{"compound": "tetragonal MnIr(110) grown on orthorhombic Ru5Si3(010), lattice match 2", "method": "ML-r2SCAN+rVV10", "smallest cross-interface atomic separation [Å]": 2.40}